# ML estimates for possibly hypothetical materials (not first-principles results)

We ran ML-r2SCAN+rVV10 with HSE06 band edges on Ba(110) on AlF3(01−12) (rhombohedral trifluoride structure) and found that its E_c − E_F at the interface is 1.8 eV.
We ran ML-DFT-r2SCAN on a Cr3Ta electrode on a-HfO2 (remark: a learned potential made the glass; this method failed a lab check) and found that its Φ_m,eff is 3.9 eV.
We ran ML-DFT-r2SCAN on a-LiTaZrSe (atomic ratio Li:Ta:Zr:Se = 29:27:11:33) (remark: a learned potential made the glass) and found that its static dielectric constant is 17.
We ran ML-r2SCAN+rVV10 on Zr3GeO8(001)/CsN3(100) (remark: this method failed a lab check) and found that its separation work is 0.7 J/m^2.
When monoclinic Ba2Si3Ge4S12 [C2/m] is calculated with ML-r2SCAN+rVV10, the estimated bandgap energy is 2.4 eV.
When the single-layer ZrSe2/AuIn2(111) interface is calculated with ML-r2SCAN+rVV10, the unrelaxed separation energy per unit area is 0.6 J/m^2.
We ran ML-DFT-r2SCAN on orthorhombic Sn7Co3Ti19Mg14 [Amm2] and found that its free-carrier plasma frequency is 1.5 eV.
We ran ML-r2SCAN+rVV10 on triclinic C16H12BrAsO3 [P-1] and found that its formation enthalpy is -0.1 eV atom⁻¹.
We ran ML-r2SCAN with HSE06 band edges on oxygen-site nitrogen in monoclinic AlGaO3 [C2/m] (remark: further charges may be stable) and found that its acceptor level (0/1-) above E_v is 3.1 eV.
When ZnAlON [P-1] is calculated with ML-r2SCAN+U (remark: without LO-TO splitting), the highest Γ-point phonon frequency is 814 cm⁻¹.
When amorphous Si91Y9 oxynitride with 19% N is calculated with an ML model of a learned potential, the ρ is 2.7 g/cm3.
We ran ML-r2SCAN+rVV10 with HSE06 band edges on the δ-NbN(100)/BaAgP(10-10) contact (remark: this method failed a lab check) and found that its E_c − E_F at the interface is 0.3 eV.
When tetragonal Si6Ni21Sb2Pd3 [P4/mmm] is calculated with ML-DFT-r2SCAN, the formation enthalpy is -0.3 eV atom⁻¹.
When a-TiAsS (atomic ratio Ti:As:S = 6:38:56) is calculated with ML-r2SCAN+D3 (remark: a learned potential made the glass), the formation energy is -0.2 eV atom⁻¹.
When hexagonal gadolinium oxysulfide (Gd2O2S) [P63/mmc] is calculated with ML-r2SCAN+rVV10, the G is 64 GPa.
When Co on Ca's site in CaSiO3 [P-1] (in the growth that favours it most) is calculated with ML-r2SCAN with HSE06 band edges (remark: further charges may be stable), the E_form (E_F at midgap) is 0.8 eV.
We ran ML-DFT-r2SCAN on the (310) surface of TaTi2B2 [P4/mbm] and found that its WF is 4.0 eV.
We ran ML-DFT-r2SCAN on the neutral yttrium vacancy in hexagonal Sn4YSrN7 [P63mc] (Y-rich) and found that its ΔE_f is 10.7 eV.
We ran ML-r2SCAN+U on rhombohedral ordered Cs0.4K0.6CeMo2O8 [R-3m] and found that its electron effective mass m* is 7 m₀.
When tetragonal AgScY2O [P4/mmm] is calculated with ML-DFT-r2SCAN, the G is 52 GPa.
When hexagonal Al3NiY3Si2(20-21) [P-62m] is calculated with ML-DFT-r2SCAN, the WF is 3.6 eV.
When monolayer SnSe on Ta2Se is calculated with ML-r2SCAN+rVV10 with HSE06 band edges (remark: this method failed a lab check), the E_c − E_F at the interface is 0.6 eV.
When BaMg2Bi2(10-11) grown on SiC2N4(110) is calculated with ML-r2SCAN+rVV10 with HSE06 band edges, the ΔE_v (BaMg2Bi2 relative to SiC2N4) is 3.3 eV.
When Zn4NiS5 [C2] is calculated with ML-DFT-HSE06, the electronic dielectric constant is 5.6.